Rough figures, taken from calculations and perturbed at random

[approximate HSE06] theta-Al2O3, Al monovacancy adjacent to the Ga-on-Al substitution: binding energy (positive if they attract) (Ga_Al(0) + v_Al(-2) → Ga_Al–v_Al(-2)) = -0.24 eV
[approximate HSE06] HfO2, Ag atom at an interstitial site in the +1 charge state, monoclinic: migration barrier (in all three dimensions) = 3.06 eV